Properties predicted by machine learning for real and hypothetical materials (not first-principles results).

We ran ML-r²SCAN+rVV10 with HSE06 band edges on an orthorhombic strontium zirconate (010)/hexagonal InGaO3(10-12) junction, coincidence cell 3 and found that its conduction band lineup (SrZrO3 measured from InGaO3) is 2.39 eV.